Rough figures, taken from calculations and perturbed at random

Task: estimate the approximate DFT-HSE06 result for F on O's site next to Y on Zr's site in HfZrO4 (Pc) (an ordered alloy).
Answer: pairing energy (energy released on pairing) for F$_{O}^{+1}$ + Y$_{Zr}^{0}$ ⇌ (F$_{O}$-Y$_{Zr}$)$^{+1}$ 0.6 eV

Task: estimate the approximate DFT-HSE06 result for the Hf-vacancy pair (Hf$_{Y}$–V$_{O}$) in bixbyite Y$_2$O$_3$.
Answer: pairing energy (energy released on pairing) for Hf$_{Y}^{+1}$ + V$_{O}^{+2}$ ⇌ (Hf$_{Y}$-V$_{O}$)$^{+3}$ -0.29 eV

Task: estimate the approximate DFT-HSE06 result for the In-S pair (In$_{Si}$–S$_{Si}$) in c-Si.
Answer: pairing energy (energy released on pairing) for E$_F$ = E$_v$ + E$_g$/2 1.6 eV

Task: estimate the approximate DFT-HSE06 result for the Zn-Zn pair (Zn$_{In}$–Zn$_{In}$) in zinc blende InP (remark: the host may rearrange around Zn_In–Zn_In(0)).
Answer: pairing energy (energy released on pairing) for p-type limit, E$_F$ = E$_v$ -0.03 eV

Q: What does approximate DFT-HSE06 give for the N-N pair (N$_{O}$–N$_{O}$) in polar orthorhombic HfO$_2$ (Pca2$_1$, #29) (remark: N_O–N_O(+4) may not be converged)?
A: The pairing energy (energy released on pairing) for N$_{O}^{+2}$ + N$_{O}^{+2}$ ⇌ (N$_{O}$-N$_{O}$)$^{+4}$ is 2.62 eV.

Task: estimate the approximate DFT-HSE06 result for the N-N pair (N$_{O}$–N$_{O}$) in hexagonal GeO$_2$.
Answer: pairing energy (energy released on pairing) for neutral pair from neutral constituents 1.21 eV

Task: estimate the approximate DFT-HSE06 result for the Y-vacancy pair (Y$_{Al}$–V$_{Al}$) in alpha-Al$_2$O$_3$ (remark: Y_Al–v_Al can rearrange into a lower defect; v_Al can rearrange into a lower defect).
Answer: pairing energy (energy released on pairing) for E$_F$ = E$_v$ + E$_g$/2 0.87 eV

Q: What does approximate DFT-HSE06 give for the Si-Zn pair (Si$_{Ga}$–Zn$_{Ga}$) in wurtzite GaN (P6$_3$mc, #186)?
A: The pairing energy (energy released on pairing) for Si$_{Ga}^{+1}$ + Zn$_{Ga}^{-1}$ ⇌ (Si$_{Ga}$-Zn$_{Ga}$)$^{0}$ is 0.75 eV.

Q: What does approximate DFT-HSE06 give for the vacancy-vacancy pair (V$_{Zn}$–V$_{Zn}$) in InGaZnO$_4$ (P2/m, #10) (ordered arrangement of the alloy atoms) (remark: v_Zn–v_Zn(-4) may not be converged; v_Zn–v_Zn can rearrange into a lower defect)?
A: The pairing energy (energy released on pairing) for V$_{Zn}^{-2}$ + V$_{Zn}^{-2}$ ⇌ (V$_{Zn}$-V$_{Zn}$)$^{-4}$ is -1.61 eV.

Task: estimate the approximate DFT-HSE06 result for the Al-Y pair (Al$_{Ti}$–Y$_{Ti}$) in anatase (TiO$_2$) (remark: the host may rearrange around Al_Ti–Y_Ti(+1); a lower state of Al_Ti–Y_Ti(+1) may be missing; the host may rearrange around Y_Ti(+1)).
Answer: pairing energy (energy released on pairing) for Al$_{Ti}^{0}$ + Y$_{Ti}^{+1}$ ⇌ (Al$_{Ti}$-Y$_{Ti}$)$^{+1}$ 0.53 eV

Task: estimate the approximate DFT-HSE06 result for the Se-vacancy pair (Se$_{As}$–V$_{As}$) in zinc blende GaAs (F-43m, #216) (remark: Se_As–v_As can rearrange into a lower defect; v_As can rearrange into a lower defect).
Answer: pairing energy (energy released on pairing) for Se$_{As}^{+1}$ + V$_{As}^{+1}$ ⇌ (Se$_{As}$-V$_{As}$)$^{+2}$ -0.24 eV

Q: What does approximate DFT-HSE06 give for the Mo-vacancy pair (Mo$_{In}$–V$_{In}$) in cubic In$_2$O$_3$ (remark: the host may rearrange around Mo_In–v_In(+3))?
A: The pairing energy (energy released on pairing) for Mo$_{In}^{+3}$ + V$_{In}^{0}$ ⇌ (Mo$_{In}$-V$_{In}$)$^{+3}$ is 1.36 eV.